Estimated by a model fitted to DFT

formula; space group; case; theory; result
CdTe; -; Ar interstitial in the 0 charge state, zinc-blende; surrogate r2SCAN; migration enthalpy 0.75 eV
Cu2O; -; diffusing Nb interstitials in charge state +1, cuprite; ML-estimated HSE06; rate-limiting migration barrier 1.04 eV
zinc-blende GaP; -; F(i) carrying total charge +1; estimated r2SCAN; migration barrier 1.45 eV
BN; F-43m; interstitial cobalt diffusion, zinc-blende, charge +1; ML-r2SCAN; activation energy for migration 1.32 eV
ZnO; -; interstitial Bi atom with charge +5, wurtzite; estimated r2SCAN; kinetic barrier to long-range diffusion 1.87 eV
CoSi2; Fm-3m; vacancy-mediated Nb_Si (V_Si partner), fluorite-type; ML-r2SCAN; migration energy 2.05 eV
SrTiO3; I4/mcm; +4 state of interstitially diffusing W, tetragonal; ML-r2SCAN; rate-limiting migration barrier 2.77 eV
La2O3; P-3m1; Se_O–V_O pair, q = 0, hexagonal; ML-r2SCAN; migration barrier 2.73 eV
BAs; F-43m; H migration by the interstitial mechanism, zinc-blende, charge -1; ML-predicted HSE06; rate-limiting migration barrier 1.28 eV
Si; -; Al interstitial, q = +3, diamond-cubic; ML-r2SCAN; migration enthalpy 0.93 eV
SiC; F-43m; Co migration by the interstitial mechanism, 3C, charge +1; ML-predicted r2SCAN; activation energy for migration 2.77 eV
TiN; Fm-3m; Sc substituting Ti and migrating via a Ti vacancy, rock-salt; ML-predicted r2SCAN; migration barrier 3.82 eV
ZrO2; P42/nmc; C_O bound to a nearest-neighbour O vacancy with charge -2, tetragonal; ML-predicted HSE06; rate-limiting migration barrier 2.82 eV
TaC; Fm-3m; Cl migration by the vacancy mechanism, rock-salt, on C's site, paired with a vacancy of C; ML-estimated r2SCAN; hopping barrier for long-range diffusion 3.28 eV
LiTaO3; -; O-site As with an adjacent O vacancy [+1], rhombohedral; surrogate HSE06; energy barrier for diffusion (excluding formation) 2.47 eV
HfSiO4; -; P interstitial in the +1 charge state, zircon-type; surrogate r2SCAN; migration barrier 1.1 eV